Estimates, from a fitted model

Columns: ML-estimated band-gap energy [eV]; ML-estimated energy of formation [eV/atom]; ML-estimated thermal conductivity [W/(m K)]; ML-estimated characteristic Debye temperature [K]; ML-estimated melting point [K]
Rb0.8Ni1.216Co0.384Se2, 0.73, -0.67, 1.3, 170, 1126
Ir0.5Ce0.5S1.9, 0.97, -1.3, 4.4, 290, 1680
SrIO, 3.59, -2.4, 1.8, 180, 1297
Rb1.99Ag0.01Ti2O5, 3.87, -2.9, 1.8, 340, 1359
Gd1.81Y0.19O3, 5.56, -3.8, 4.1, 380, 2468
CdTe9, 0.61, -0.05, 0.74, 150, 677
CH6FeF4N3 (R3m), 3.57, -1.0, 1.6, 360, 492
SnAl4S7, 3.38, -1.2, 1.5, 300, 1288
Tl2Cu0.2Ag0.8I3, 2.32, -0.52, 0.23, 110, 625
As3N3.5P1.5, 1.99, 0.02, 12, 370, 933
CdSiAg2S4, 2.72, -0.57, 0.56, 230, 1206
Ni2AlCaPO7, 4.02, -2.6, 3.4, 580, 1770
Ba0.98Sr0.02O, 4.25, -2.9, 1.8, 290, 2170
LiLa0.75Ce0.25C2N4, 3.60, -0.8, 3.9, 420, 1357
LiCeS3, 2.01, -1.8, 1.7, 290, 1262
Zn2SiSe4, 2.96, -0.76, 2.3, 260, 1315
NiTaN2 (R-3m), 0.79, -0.65, 15, 390, 1872
La1.02Bi0.98S3, 0.97, -1.4, 0.70, 240, 1425
BaV2P2O11, 2.46, -2.6, 2.3, 430, 1200
Ca3Gd1.9Sb0.1S16P4, 2.99, -1.3, 1.1, 280, 1185
Bi2Cs3As3O12, 3.36, -1.7, 1.1, 230, 1164
NaAs3S5, 2.21, -0.40, 1.2, 210, 626
Al0.02Sb1.98S3, 1.71, -0.29, 1.1, 210, 819
NaFeC4O4, 3.81, -0.9, 4.3, 320, 879
HgH12C4Br3N0.96O0.04, 3.19, -0.23, 0.9, 170, 359
Yb0.05Lu0.95In3S6, 1.34, -1.1, 1.3, 260, 1379
CaLiSb, 1.36, -1.0, 3.0, 300, 1471
RuLi3HO4, 1.30, -1.7, 3.2, 440, 1057
SrZrS0.3Se2.7, 1.40, -1.9, 0.9, 250, 1557
InCdPS (R3m), 1.67, -0.55, 10, 250, 1366
SrZr0.98Ca0.02P2O8, 5.72, -3.2, 2.9, 470, 1717
Sr0.05Ni0.95CO3, 4.23, -1.5, 6.2, 600, 1425